crystal & space group & case & method & WF [eV] \\
\hline
Sr-Zn-In compound Sr$_{2}$Zn$_{3}$In & Cm & (010) slab & ML-r2SCAN & 3.27 \\
Nb-Ru compound NbRu$_{3}$ & Pm$\bar{3}$m & (221) slab & ML-r2SCAN & 4.37 \\
Zr-Co-Ni compound ZrCo$_{2}$Ni & Cmcm & (010) slab & ML-r2SCAN & 4.25 \\
titanium silicide Ti$_{2}$Si & Fddd & (111) slab & ML-r2SCAN & 3.66 \\
Zr2V2C3 & R-3m & (10-14) surface & ML-r2SCAN+D4 & 3.80 \\
sodium copper vanadium sulfide NaCu$_{3}$VS$_{4}$ & P$\bar{4}$3m & (211) slab & ML-r2SCAN & 4.46 \\
Al-Zn compound AlZn$_{3}$ & P4$_{2}$/mnm & (101) slab & ML-r2SCAN & 4.23 \\
niobium platinum carbide Nb$_{3}$PtC$_{2}$ & P6$_{3}$/mmc & (10$\bar{1}$0) slab & ML-r2SCAN & 4.09 \\